Task: estimate the ML-r2SCAN result for A-site-ordered perovskite V4Cu3YO12.
Answer: shear elastic modulus 116 GPa

Q: What does ML-r2SCAN give for hexagonal NdCsTe2 (P63/mmc, #194) (remark: 4f levels left out)?
A: The predicted band gap is 1.6 eV.

Task: estimate the ML-HSE06 result for triclinic Sc5CoSb6O18 (P-1, #2).
Answer: predicted band gap 3.3 eV

Q: What does ML-r2SCAN+rVV10 give for rhombohedral RbSmO2(10-14)/zinc-blende AlSb(110) (remark: this method failed a lab check)?
A: The work of separation per unit area is 0.7 J m-2.

Task: estimate the ML model of the study of a defect (r2SCAN, against HSE06's band edges) result for Se-site As (As_Se) in hexagonal ZnSe (P63mc, #186) (remark: further charges may be stable).
Answer: ΔEf of the defect at midgap under optimal growth conditions for its formation 0.5 eV

Q: What does ML-r2SCAN give for the (011) surface of Na9Sr4VMo2O17 (Pbcm) (from the bulk band edges)?
A: The valence band maximum below the vacuum level is 4.2 eV.

Task: estimate the ML-r2SCAN result for SiO2/HfO2 (amorphous, oxide dipole layer with Ho/Ce = 75/25) (remark: a learned potential made the glass; this method failed a lab check; the HfO2 is largely crystalline).
Answer: ΔVT -0.41 V

Q: What does ML-r2SCAN give for amorphous In57Sb27Pt16 oxide (remark: a learned potential made the glass)?
A: The zero-frequency dielectric constant is 15.

Task: estimate the ML-r2SCAN+rVV10 result for monolayer α-In2Se3 (tetrahedral In down)/Ti3C2Cl2.
Answer: unrelaxed work of separation W_sep 0.2 J m-2

Task: estimate the ML-r2SCAN result for trigonal Na2CaSrP2 (P-3m1, #164).
Answer: ion-clamped dielectric constant 6.9

Q: What does ML-r2SCAN give for a neutral O-site vacancy (V_O) in triclinic Ga15MnY16O48 (P-1, #2) (O-rich chemical potentials)?
A: The formation energy is 4.6 eV.

Task: estimate the ML-r2SCAN result for an orthorhombic Ta2YN4(111) slab (Pnma, #62).
Answer: electron work function 3.3 eV

Task: estimate the ML-r2SCAN result for MnGa14SnAs16 (I-42m).
Answer: shear elastic modulus 42 GPa

Task: estimate the ML-DD-RSH-CAM result for H vacancy in RbZn2(BO3)H2 (R32) (remark: further charges may be stable).
Answer: (0/-1) charge transition level above the VBM 6.0 eV

Task: estimate the ML-r2SCAN+rVV10 result for amorphous Si0.45Ca0.36Ta0.19O1.735 (remark: a learned potential made the glass).
Answer: density 3.9 g cm⁻³

Task: estimate the ML-r2SCAN result for a monoclinic AlMn8Zr2Hf(100) slab (Cm, #8).
Answer: surface energy γ 1.9 J m-2